Rough figures, taken from calculations and perturbed at random

| Formula | Symmetry | System | Method | Remark | Result |
|---|---|---|---|---|---|
| zircon (O4SiZr) | - | H–vacancy defect pair (H_i–V_O) | approximate HSE | - | binding energy (positive if they attract) (v_O(-2) + H_i(-1) → v_O–H_i(-3)) 1.16 eV |
| β-Ga2O3 | - | Fe–C defect pair (Fe_Ga–C_O) | approximate HSE | - | binding energy (positive if they attract) (C_O(0) + Fe_Ga(0) → C_O–Fe_Ga(0)) -0.35 eV |
| 2H-MoS2 | P63/mmc | N on S's site next to Ta on Mo's site | approximate HSE | - | binding energy (positive if they attract) (Fermi level at the conduction band's bottom) -0.58 eV |
| alpha-quartz O2Si | - | F–Mg defect pair (F_i–Mg_Si) | approximate HSE | Mg_Si–F_i(-1) can rearrange into a lower defect; Mg_Si–F_i can rearrange into a lower defect; the host may rearrange around Mg_Si(0); F_i can rearrange into a lower defect | binding energy (positive if they attract) (Mg_Si(0) + F_i(-1) → Mg_Si–F_i(-1)) 1.73 eV |